These calculated values have been blurred a little, so none is exact

formula; space group; case; functional; remark; result
ordered Hf0.5Zr0.5O2; Pc, no. 7; Ga_Hf–Mg_Hf pair, ordered arrangement of the alloy atoms; approximate HSE06; "the host may rearrange around Ga_Hf–Mg_Hf(+1); the host may rearrange around Ga_Hf–Mg_Hf(0)"; (+/0) defect level above the top of the valence band 0.54 eV
polar orthorhombic hafnium dioxide; -; migration of the Be interstitial, q=+2; approximate HSE06; -; migration barrier along [0 0 1] 0.9 eV
beta-Ga2O3; C2/m; Be on Ga's site next to Ti on Ga's site; approximate HSE06; -; binding energy for neutral pair from neutral constituents (positive = bound) 3.02 eV
molybdenite (molybdenum(IV) sulfide); P6_3/mmc, no. 194; C_S–W_Mo pair; approximate HSE06; -; binding energy for neutral pair from neutral constituents (positive = bound) 0.43 eV
wurtzite AlN; P63mc; C on N's site next to a vacancy of Al; approximate HSE06; "C_N–v_Al(-4) may not be converged; C_N–v_Al can rearrange into a lower defect; v_Al can rearrange into a lower defect"; binding energy for Fermi energy at the conduction band edge (positive = bound) -1.94 eV
monoclinic ZrO2; P21/c; N on O's site next to interstitial F; approximate HSE06; "N_O–F_i can rearrange into a lower defect; F_i can rearrange into a lower defect"; binding energy for N_O[-] + F_i[-] → (N_O–F_i)[2-] (positive = bound) -0.53 eV
antiferrodistortive strontium titanium oxide; -; V_Sr–H_i pair; approximate HSE06; "sensitive to the host's soft mode; the perfect host can distort, which the reference lacks; the host may rearrange around v_Sr–H_i(+1)"; (+/-) defect level above the top of the valence band 0.36 eV
C54 titanium disilicide; -; vacancy-assisted diffusion of substitutional Ag on Ti sites; approximate r2SCAN; -; migration barrier along [0 1 1] 4.34 eV
zinc-blende gallium(III) arsenide; -; Mg_Ga–V_Ga pair; approximate HSE06; "Mg_Ga–v_Ga can rearrange into a lower defect; v_Ga can rearrange into a lower defect"; binding energy for Mg_Ga[-] + V_Ga[3-] → (Mg_Ga–V_Ga)[4-] (positive = bound) -0.43 eV
Si3N4; P63/m; C migration by the interstitial mechanism, β-phase, charge -2; approximate r2SCAN; -; migration barrier along [0 0 1] 2.22 eV
zinc-blende gallium(III) phosphide; -; migration of the Ta interstitial, q=0, unpaired electrons: 1; approximate r2SCAN; "The search reached its limit of time before it had tried every likely hop, so a lower path is likelier than usual; If the spin changes on the way, to 3 unpaired electrons, the barrier in r2SCAN could be as low as 1.66 eV; If the spin changes on the way, to 3 unpaired electrons, the barrier in HSE06 could be as low as 1.70 eV"; E_mig for 3D diffusion 1.78 eV
alpha-Al2O3; R-3c; Ga on Al's site next to interstitial H; approximate HSE06; -; binding energy for Fermi energy at the valence band edge (positive = bound) 0.07 eV
diamond cubic silicon; Fd-3m, no. 227; C_i–N_i pair; approximate HSE06; -; binding energy for Fermi energy at the conduction band edge (positive = bound) 3.52 eV
bixbyite indium sesquioxide; Ia-3, no. 206; N_O–Zr_In pair; approximate HSE06; N_O–Zr_In(+5) may not be converged; binding energy for N_O[4+] + Zr_In[+] → (N_O–Zr_In)[5+] (positive = bound) -1.46 eV
wurtzite GaN; P63mc; B on Ga's site next to Cd on Ga's site; approximate HSE06; -; binding energy for B_Ga[0] + Cd_Ga[0] → (B_Ga–Cd_Ga)[0] (positive = bound) 0.06 eV
rhombohedral lanthanum aluminum oxide; R-3c, no. 167; N_O–Sr_La pair; approximate HSE06; -; binding energy for N_O[4+] + Sr_La[-] → (N_O–Sr_La)[3+] (positive = bound) 0.66 eV